Machine-learning estimates, not calculations

wurtzite GaN, vacant N site in the first coordination shell of the F_N substitutional defect / ML-estimated HSE06 / defect-pair binding energy for F_N(0) + v_N(-1) → F_N–v_N(-1): 0.88 eV